Crystal  Symmetry  Method  Interband contribution to ε<sub>2</sub> at 5 eV
Li2Zr2CoPd2Rh  R-3m  ML-r²SCAN  9.2
Zr<sub>4</sub>Al<sub>2</sub>Se  C2/m  ML-r²SCAN  8.9
IrPd2B  Pnma  ML-r²SCAN  7.23
Sr12Li2DyGe7Au15  Pnma  ML-r²SCAN  5.57
Rh<sub>2</sub>NiV  Fm-3m  ML-r²SCAN  7.01
RhGa<sub>3</sub>  P4<sub>2</sub>/mnm  ML-r²SCAN  11.4
La2YSc12Cu3  Pmma  ML-r²SCAN  4.96
L12 TiRh<sub>3</sub>  -  ML-r²SCAN  6.85
Hf2NbSi6  C222  ML-r²SCAN  17.5
ZnAuSi<sub>2</sub>  P2/m  ML-r²SCAN  8.7
MnPt2Cu  P4/mmm  ML-r²SCAN  6.05
ZnTaRu<sub>2</sub>  P4/mmm  ML-r²SCAN  13.6